Calculated results with some random noise added

Compound; Space group; System; Theory; E(0/+1) - E_VBM [eV]
4H-SiC; -; (Cl_C + P_C) complex; approximate hybrid DFT (HSE06); 2.26
alpha-Al2O3; R-3c, no. 167; (Y_Al + V_O) complex; approximate hybrid DFT (HSE06); 3.99